These calculated values have been blurred a little, so none is exact.

Note on a Mn–Si defect pair ($\mathrm{Mn_{Ga}}$–$\mathrm{Si_{Ga}}$) in gallium mononitride (GaN): association energy (> 0 is attractive) for neutral pair from neutral constituents with approximate HSE06 is 2.11 eV.
Approximate HSE06 | a vacancy–H defect pair ($\mathrm{v_{S}}$–$\mathrm{H_{i}}$) in 2H-moly disulfide | association energy (> 0 is attractive) for neutral pair from neutral constituents | about 2.04 eV
Approximate HSE06 predicts the association energy (> 0 is attractive) for neutral pair from neutral constituents for Si on Ge's site next to a vacancy of O in alpha-quartz GeO2 (P3121) to be -0.91 eV.
Our approximate HSE06 estimate of the association energy (> 0 is attractive) for neutral pair from neutral constituents for a Cd–F defect pair ($\mathrm{Cd_{Ga}}$–$\mathrm{F_{N}}$) in gallium mononitride (GaN) is about 3.3 eV.
For the association energy (> 0 is attractive) for neutral pair from neutral constituents for F on O's site next to S on O's site in α-quartz SiO2 (P3221) (remark: the host may rearrange around F_O(0)), the approximate HSE06 value is about 0.79 eV.
For a Cl–H defect pair ($\mathrm{Cl_{O}}$–$\mathrm{H_{i}}$) in monoclinic zirconium(IV) oxide (P2$_{1}$/c, #14), the association energy (> 0 is attractive) for neutral pair from neutral constituents at the approximate HSE06 level of theory is about 2.88 eV.
For a Si–vacancy defect pair ($\mathrm{Si_{Sb}}$–$\mathrm{v_{Ga}}$) in gallium(III) antimonide (GaSb) (remark: Si_Sb–v_Ga can rearrange into a lower defect), the association energy (> 0 is attractive) for neutral pair from neutral constituents at the approximate HSE06 level of theory is 0.3 eV.
Entry for Zr on In's site next to interstitial F in bixbyite In2O3 (Ia-3) (remark: F_i can rearrange into a lower defect): approximate HSE06 association energy (> 0 is attractive) for neutral pair from neutral constituents = 2.49 eV.
Property: association energy (> 0 is attractive) for neutral pair from neutral constituents; system: a N–H defect pair ($\mathrm{N_{O}}$–$\mathrm{H_{i}}$) in monoclinic indium gallium zinc oxide (InGaZnO$_{4}$) (P2/m, #10, alloy with ordered site occupancy); approximate HSE06 value: about 3.12 eV.
Turning to N on Se's site next to Ta on W's site in 2H-WSe2 (P63/mmc), the approximate HSE06 association energy (> 0 is attractive) for neutral pair from neutral constituents amounts to 0.12 eV.
Next is a vacancy–vacancy defect pair ($\mathrm{v_{Hf}}$–$\mathrm{v_{O}}$) in monoclinic hafnium(IV) oxide (remark: the host may rearrange around v_Hf–v_O(0); the host may rearrange around v_Hf(0)), where approximate HSE06 puts the association energy (> 0 is attractive) for neutral pair from neutral constituents at 5.83 eV.
When Cl on O's site next to N on O's site in wurtzite ZnO (P63mc) is treated with approximate HSE06, the association energy (> 0 is attractive) for neutral pair from neutral constituents is about 1.91 eV.
Approximate HSE06 predicts the association energy (> 0 is attractive) for neutral pair from neutral constituents for a Sn–F defect pair ($\mathrm{Sn_{In}}$–$\mathrm{F_{i}}$) in c-diindium trioxide (remark: F_i can rearrange into a lower defect) to be about 1.62 eV.
With approximate HSE06, the association energy (> 0 is attractive) for neutral pair from neutral constituents for a C–Se defect pair ($\mathrm{C_{S}}$–$\mathrm{Se_{S}}$) in 2H-moly disulfide (P6$_{3}$/mmc, #194) is about 0.42 eV.
As for a Bi–N defect pair ($\mathrm{Bi_{Si}}$–$\mathrm{N_{Si}}$) in elemental silicon (Si), the association energy (> 0 is attractive) for neutral pair from neutral constituents with approximate HSE06 comes out at about 2.24 eV.
